Predictions of a model fitted to DFT for known or invented materials (not simulated directly).

[ML-r2SCAN+rVV10 with HSE06 band edges] tetragonal MgGe7Te4S21O3 (I-4m2), Ge-site vacancy, in the growth environment that most promotes this defect (remark: further charges may be stable): formation energy with Fermi level in mid gap = 1.65 eV
[an ML model of the study of a defect (r2SCAN+rVV10, against HSE06's band edges)] monoclinic Ba6BiSb2At3 (C2/m), interstitial H atom (remark: further charges may be stable): defect's formation energy in mid-gap, under the growth that favours it = 1.00 eV
[ML-r2SCAN+rVV10 with HSE06 band edges] GaAs (F-43m), As on Ga's site, in the growth that favours it most (remark: further charges may be stable): formation energy with Fermi level in mid gap = 1.54 eV
[ML-r2SCAN with HSE06 band edges] rhombohedral Pb3(BO3)2 (R-3), Pb self-interstitial, in the growth environment that most promotes this defect (remark: further charges may be stable): formation energy with Fermi level in mid gap = 1.95 eV
[ML-r2SCAN with HSE06 band edges] cubic Zr3Ni6SnO14 (P-43n), antisite Sn on the Zr sublattice, in the growth environment that most promotes this defect (remark: further charges may be stable): formation energy with Fermi level in mid gap = 0.40 eV
[ML-r2SCAN with HSE06 band edges] Sc2MoO6 (I41/acd), interstitial O, in the growth that favours it most (remark: further charges may be stable): formation energy with Fermi level in mid gap = 2.44 eV
[ML-r2SCAN with HSE06 band edges] rhombohedral Li2TaNbO6 (R3), W replacing Nb, in the growth environment that most promotes this defect (remark: further charges may be stable): formation energy with Fermi level in mid gap = -1.46 eV
[ML-r2SCAN with HSE06 band edges] orthorhombic BaCa2B4As2S12 (C222), S-site vacancy, in the growth environment that most promotes this defect (remark: further charges may be stable): formation energy with Fermi level in mid gap = 1.67 eV
[ML-r2SCAN with HSE06 band edges] tetragonal HgZnAsF (P4/nmm), antisite As on the F sublattice, in the growth environment that most promotes this defect (remark: further charges may be stable): formation energy with Fermi level in mid gap = 2.23 eV
[an ML model of the study of a defect (r2SCAN+rVV10, against HSE06's band edges)] cubic Sc3TiRh4SbTe3 (P-43m), interstitial H atom (remark: further charges may be stable): defect's formation energy in mid-gap, under the growth that favours it = 1.78 eV
[ML-r2SCAN+rVV10 with HSE06 band edges] orthorhombic Ba2YGaTe5 (Cmc2_1), Y-site vacancy, in the growth environment that most promotes this defect (remark: further charges may be stable): formation energy with Fermi level in mid gap = 1.78 eV
[ML-r2SCAN+rVV10 with HSE06 band edges] orthorhombic CaYCuTeS2 (Cmcm), Tm replacing Ca, in the growth environment that most promotes this defect (remark: further charges may be stable): formation energy with Fermi level in mid gap = 0.89 eV
[an ML model of the study of a defect (r2SCAN, against HSE06's band edges)] Ge2SnO6 (P-31m), B on Ge's site (remark: further charges may be stable): defect's formation energy in mid-gap, under the growth that favours it = 2.53 eV
[ML-r2SCAN with HSE06 band edges] InNbO4 (P2/c), interstitial H, in the growth that favours it most (remark: further charges may be stable): formation energy with Fermi level in mid gap = -0.08 eV
[ML-r2SCAN with HSE06 band edges] monoclinic ErMoO4Cl (C2/m), Se replacing Cl, in the growth environment that most promotes this defect (remark: further charges may be stable): formation energy with Fermi level in mid gap = 1.68 eV
[ML-r2SCAN+rVV10 with HSE06 band edges] monoclinic ordered SiTe0.0625S1.9375 (C2), Si-site vacancy, in the growth environment that most promotes this defect (remark: further charges may be stable): formation energy with Fermi level in mid gap = 1.98 eV
[an ML model of the study of a defect (r2SCAN, against HSE06's band edges)] Rb2Zn2ThOS4 (Cmcm), O vacancy (remark: further charges may be stable): defect's formation energy in mid-gap, under the growth that favours it = 1.02 eV
[ML-r2SCAN+rVV10 with HSE06 band edges] tetragonal HfP2S6 (P4_2/m), S self-interstitial, in the growth environment that most promotes this defect (remark: further charges may be stable): formation energy with Fermi level in mid gap = 0.83 eV
[ML-r2SCAN with HSE06 band edges] cubic Li3ScO3 (I-43m), Sc-site vacancy, in the growth environment that most promotes this defect (remark: further charges may be stable): formation energy with Fermi level in mid gap = 0.92 eV
[ML-r2SCAN+rVV10 with HSE06 band edges] tetragonal ordered Mg0.5Cd0.5Se (P-4m2), antisite Cd on the Se sublattice, in the growth environment that most promotes this defect (remark: further charges may be stable): formation energy with Fermi level in mid gap = 2.16 eV
[ML-r2SCAN with HSE06 band edges] monoclinic RbSrIrH6 (C2/m), La replacing Sr, in the growth environment that most promotes this defect (remark: further charges may be stable): formation energy with Fermi level in mid gap = -0.40 eV
[ML-r2SCAN with HSE06 band edges] hexagonal BaZn(BO3)F (P-6), Be replacing B, in the growth environment that most promotes this defect (remark: further charges may be stable): formation energy with Fermi level in mid gap = 1.21 eV
[ML-r2SCAN with HSE06 band edges] orthorhombic ordered Ca0.75Sr0.25O (Cmmm), N replacing O, in the growth environment that most promotes this defect (remark: further charges may be stable): formation energy with Fermi level in mid gap = 0.97 eV
[ML-r2SCAN+rVV10 with HSE06 band edges] ScSbTe3 (Pnma), interstitial F, in the growth that favours it most (remark: further charges may be stable): formation energy with Fermi level in mid gap = 1.11 eV